ML estimates for known or invented materials (not first-principles results).

Calculations on PtGeSb in P21/c with ML-DFT (r2SCAN) yield an interband imaginary permittivity ε″ at 1.5 eV of 20.6.
With ML-DFT (r2SCAN), we obtain for AlBaCu2Si2 in No. 164 an interband imaginary permittivity ε″ at 1.5 eV of 11.4.
Calculations on V4NbGeB2 in No. 140 with ML-DFT (r2SCAN) yield an interband imaginary permittivity ε″ at 1.5 eV of 28.2.
With ML-DFT (r2SCAN), we obtain for Zr6Nb3Al2Rh11 in No. 4 an interband imaginary permittivity ε″ at 1.5 eV of 28.1.
Calculations on Ca2Ga3 in Fdd2 with ML-DFT (r2SCAN) yield an interband imaginary permittivity ε″ at 1.5 eV of 32.7.
With ML-DFT (r2SCAN), we obtain for V7As in No. 139 an interband imaginary permittivity ε″ at 1.5 eV of 32.4.
With ML-r2SCAN+rVV10, we obtain for Hf2Si3As in No. 38 an interband imaginary permittivity ε″ at 1.5 eV of 19.9.
With ML-DFT (r2SCAN), we obtain for Sn3Rh5S8 in No. 166 an interband imaginary permittivity ε″ at 1.5 eV of 15.6.
With ML-DFT (r2SCAN), we obtain for KV2Pt5 in P-3 an interband imaginary permittivity ε″ at 1.5 eV of 28.0.
Calculations on Sc3Cu2AuAl3 in No. 189 with ML-DFT (r2SCAN) yield an interband imaginary permittivity ε″ at 1.5 eV of 28.9.
With ML-DFT (r2SCAN), we obtain for MnAgGa3 in No. 12 an interband imaginary permittivity ε″ at 1.5 eV of 37.1.
Calculations on Zr3ThC4 in No. 65 with ML-DFT (r2SCAN) yield an interband imaginary permittivity ε″ at 1.5 eV of 16.1.
With ML-DFT (r2SCAN), we obtain for Ir3RuAg4 in No. 6 an interband imaginary permittivity ε″ at 1.5 eV of 41.1.
Calculations on TbH3 in P-3c1 with ML-DFT (r2SCAN) yield an interband imaginary permittivity ε″ at 1.5 eV of 0.524.
With ML-DFT (r2SCAN), we obtain for Ag2BiMoPd7 in P63/mmc an interband imaginary permittivity ε″ at 1.5 eV of 36.1.
Calculations on Ta15TiGa2Ru18 in No. 71 with ML-DFT (r2SCAN) yield an interband imaginary permittivity ε″ at 1.5 eV of 25.1.